The (0 0 1) surface plane of Mg30AlTiO32 (P4/mmm, #123) was studied in ML-r2SCAN+U+rVV10, where its specific surface energy equals 1.2 J m⁻².